Machine-learning estimates, not calculations

Ba2TiO4(001)/Cu3PSe4(010) interface by surrogate r2SCAN+rVV10 → interface separation energy 0.69 J m⁻²